Task: estimate the ML-r2SCAN result for orthorhombic Rh₁₅Ni₂Ga₃Al₄ in No. 55.
Answer: unscreened Drude plasma energy 2.9 eV

Q: What does ML-r2SCAN give for orthorhombic PbMg₄La in No. 51?
A: The unscreened Drude plasma energy is 3.1 eV.

Q: What does ML-r2SCAN give for Pd8InGe2 in C2/m?
A: The unscreened Drude plasma energy is 5.0 eV.

Task: estimate the ML-r2SCAN result for hexagonal CuSc₄C₂Sb in No. 187.
Answer: unscreened Drude plasma energy 3.6 eV

Q: What does ML-r2SCAN+rVV10 give for monoclinic PdSr₆P in No. 12?
A: The unscreened Drude plasma energy is 2.1 eV.

Task: estimate the ML-r2SCAN result for Ba2Au7Bi in P-4m2.
Answer: unscreened Drude plasma energy 3.7 eV

Task: estimate the ML-r2SCAN result for orthorhombic NbCrCuBIr₃ in No. 74.
Answer: unscreened Drude plasma energy 2.7 eV

Task: estimate the ML-r2SCAN result for hexagonal MnY₃Ge₅ in No. 189.
Answer: unscreened Drude plasma energy 3.2 eV